Estimates for ideal, clean interfaces

crystal	method	remark	work of separation W_sep [J/m²]
I-42d CuBSe2(110) on top of I-42d CuPN2(110)	surrogate r2SCAN+rVV10	-	0.7
I4/mmm Hf3Te2(001) on top of Fm-3m tantalum nitride (100)	surrogate r2SCAN+rVV10	-	0.8
Fddd titanium digermanide (010) on top of R-3m PtTe(0001)	surrogate r2SCAN+rVV10	-	0.9
P63/mmc cobalt(10-11) on top of I4/mmm Ca4Sb2O(001)	surrogate r2SCAN+rVV10	this method failed a lab check: work of separation	1.6
Fd-3m TiW(111) [bcc (111)] on Ibam Ti6Ge5(011)	surrogate r2SCAN+rVV10	-	3.6
zirconium(0001) on a titanium carbide (110) substrate	surrogate r2SCAN+rVV10	this method has passed no lab check, and failed one on pairs that react	5
Fm-3m silver(110) on top of Pm-3m nickel monoaluminide (110)	surrogate r2SCAN+rVV10	-	2.5
Pm-3m ruthenium aluminide (100) on top of P42/mnm CoGa3(001)	surrogate r2SCAN+rVV10	-	5.2
Pm-3m Ba3SnO(110) on top of Im-3m lithium(100)	surrogate r2SCAN+rVV10	-	0.8
R-3m Bi2Te3(0001) on Pm-3m KTaO3(110)	surrogate r2SCAN+rVV10	-	0.3
Fm-3m Ni(100) on I4/mmm TiAl3(112)	surrogate r2SCAN+rVV10	-	4.4
P63/mmc magnesium(10-10) on top of P4/mmm TaRu(101)	surrogate r2SCAN+rVV10	-	2.8
P-6m2 molybdenum phosphide (10-11) on top of P63/mmc trititanium aluminide (10-10)	surrogate r2SCAN+rVV10	-	4.4
I4/mcm Ir3Si(101) on top of Pm-3m PrHg(100)	surrogate r2SCAN+rVV10	-	4.1
P63/mcm Zr5Al3C(0001) on top of Fm-3m platinum(111)	surrogate r2SCAN+rVV10	-	5.1
P63/mcm Sc5Ge3(0001) on top of Cmcm nickel monoboride (111)	surrogate r2SCAN+rVV10	-	2.6